KGdSe2 (R-3m, rhombohedral) by ML-HSE => ε∞ 4.98